{"formula": "(110)-oriented WY₃O₆ surface", "sg": "Cmc2₁, orthorhombic", "xc": "ML-DFT (r2SCAN)", "ionization energy [eV]": 2.75}